MoO2Cl2 (C2/m) by ML-HSEsol -> predicted band gap 3.15 eV
ZnMgB4F16 (C2/c) by ML-DFT-HSE06 -> predicted band gap 9.60 eV
FrTl(SO4)2 (R-3) by ML-DFT-HSE06 -> predicted band gap 4.10 eV
AlSr21B14N29 (P-1) by ML-DFT-HSE06 -> predicted band gap 3.23 eV